ML estimates (not first-principles results):

Nb2Se3/ZnS (110) interface | ML-r2SCAN | energy per unit interface area 0.82 J m⁻²